Crystal & Space group & System & Method & Remark & (1+/0) charge transition level above the VBM [eV] \\
\hline
sodium orthogermanate & Cmcm & iron-for-sodium substitution (Fe_Na) & ML-HSE06 & further charges may be stable & 4.24 \\
BiVO4 & Pbcn & N on O's site & ML-HSE06 & further charges may be stable & 1.12 \\
Ca2MgAs2 & Cmc21 & Ge on As's site & ML-r²SCAN+rVV10 with HSE06 band edges & further charges may be stable & 0.07 \\
gallium arsenide & F-43m & tin-for-arsenic substitution (Sn_As) & ML-DD-RSH-CAM & further charges may be stable & 0.07 \\